Machine-learning estimates, not calculations

rhombohedral perovskite lanthanum aluminate, Cr<sub>i</sub>–V<sub>Al</sub> / ML-predicted HSE06 (remark: shallow levels aren't counted) / (-1/0) thermodynamic transition level below the conduction band edge: 2.65 eV
baddeleyite-type hafnium oxide, Fe<sub>i</sub>–C<sub>O</sub> / estimated HSE06 (remark: shallow levels aren't counted) / (+4/+6) thermodynamic transition level below the conduction band edge: 3.7 eV
zincblende gallium arsenide (F-43m), Cu<sub>i</sub>–Fe<sub>Ga</sub> / ML-estimated HSE06 (remark: shallow levels aren't counted) / (0/+1) thermodynamic transition level below the conduction band edge: 1.2 eV
4H-silicon carbide, complex of interstitial vanadium and Nb on the Si site / ML-estimated HSE06 (remark: shallow levels aren't counted) / (+1/+2) thermodynamic transition level below the conduction band edge: 1.9 eV
Si2N2O (Cmc21), O on N's site next to S on N's site / ML-estimated HSE06 (remark: shallow levels aren't counted) / (-2/0) thermodynamic transition level below the conduction band edge: 1.22 eV
C (Fd-3m), Pd on C's site next to S on C's site / ML-estimated HSE06 (remark: shallow levels aren't counted) / (-1/0) thermodynamic transition level below the conduction band edge: 1.12 eV
HZO (HfZrO<sub>4</sub>) (Pc), V<sub>O</sub>–W<sub>Hf</sub>, ordered alloy / ML-predicted HSE06 (remark: shallow levels aren't counted) / (-1/0) thermodynamic transition level below the conduction band edge: 1.14 eV
zincblende GeSi, O<sub>Ge</sub>–Cu<sub>Si</sub>, ordered alloy / ML-estimated HSE06 (remark: shallow levels aren't counted) / (0/+1) thermodynamic transition level below the conduction band edge: 0.97 eV
alpha-alumina (R-3c), Li<sub>Al</sub>–Be<sub>Al</sub> / ML-estimated HSE06 (remark: shallow levels aren't counted) / (+1/+2) thermodynamic transition level below the conduction band edge: 7.75 eV
zinc-blende ZnS (F-43m), O on S's site next to Ti on Zn's site / surrogate HSE06 (remark: shallow levels aren't counted) / (0/+1) thermodynamic transition level below the conduction band edge: 1.36 eV
baddeleyite (zirconia), Ni<sub>i</sub>–Mn<sub>i</sub> / estimated HSE06 (remark: shallow levels aren't counted) / (+2/+3) thermodynamic transition level below the conduction band edge: 2.74 eV
IGZO (InGaZnO<sub>4</sub>) (P2/m), Fe<sub>i</sub>–Ag<sub>Ga</sub>, ordered alloy / ML-predicted HSE06 (remark: shallow levels aren't counted) / (-1/0) thermodynamic transition level below the conduction band edge: 0.42 eV
zincblende aluminum arsenide, V<sub>As</sub>–Mo<sub>Al</sub> / surrogate HSE06 (remark: shallow levels aren't counted) / (0/+1) thermodynamic transition level below the conduction band edge: 1.29 eV
α-quartz silica, P<sub>Si</sub>–Cu<sub>Si</sub> / ML-HSE06 (remark: shallow levels aren't counted) / (-2/-1) thermodynamic transition level below the conduction band edge: 3.54 eV
c-boron nitride, Si<sub>N</sub>–Ga<sub>B</sub> / ML-HSE06 (remark: shallow levels aren't counted) / (+2/+3) thermodynamic transition level below the conduction band edge: 5.15 eV
β-silicon nitride (P6<sub>3</sub>/m), V<sub>Si</sub>–Sn<sub>Si</sub> / ML-HSE06 (remark: shallow levels aren't counted) / (0/+1) thermodynamic transition level below the conduction band edge: 5.4 eV
bixbyite indium oxide, Cl<sub>i</sub>–Cd<sub>In</sub> / estimated HSE06 (remark: shallow levels aren't counted) / (0/+1) thermodynamic transition level below the conduction band edge: 2.18 eV
wurtzite AlN (P63mc), Li on Al's site next to interstitial C / ML-estimated HSE06 (remark: shallow levels aren't counted) / (-1/0) thermodynamic transition level below the conduction band edge: 2.53 eV
antiferrodistortive strontium titanate, Na<sub>Sr</sub>–Be<sub>Ti</sub> / ML-estimated HSE06 (remark: shallow levels aren't counted) / (-3/-1) thermodynamic transition level below the conduction band edge: 2.41 eV
germanium-I, N<sub>i</sub>–C<sub>Ge</sub> / estimated HSE06 (remark: shallow levels aren't counted) / (0/+1) thermodynamic transition level below the conduction band edge: 0.52 eV
silicon-I, Fe<sub>i</sub>–V<sub>Si</sub> / ML-estimated HSE06 (remark: shallow levels aren't counted) / (-2/-1) thermodynamic transition level below the conduction band edge: 0.04 eV
wurtzite GaN (P63mc), Cu on Ga's site next to S on N's site / surrogate HSE06 (remark: shallow levels aren't counted) / (-1/0) thermodynamic transition level below the conduction band edge: 1.98 eV
2H-tungsten diselenide, Nb<sub>W</sub>–Al<sub>W</sub> / ML-predicted HSE06 (remark: shallow levels aren't counted) / (-3/-2) thermodynamic transition level below the conduction band edge: 0.46 eV
2H-molybdenum disulfide (P6<sub>3</sub>/mmc), W<sub>Mo</sub>–Re<sub>Mo</sub> / estimated HSE06 (remark: shallow levels aren't counted) / (0/+1) thermodynamic transition level below the conduction band edge: 0.46 eV
HfSiO4 (I41/amd), Ag on Hf's site next to C on Si's site / ML-HSE06 (remark: shallow levels aren't counted) / (-1/0) thermodynamic transition level below the conduction band edge: 6.09 eV
cassiterite (tin dioxide), Mo<sub>Sn</sub>–Ca<sub>Sn</sub> / estimated HSE06 (remark: shallow levels aren't counted) / (+1/+2) thermodynamic transition level below the conduction band edge: 2.77 eV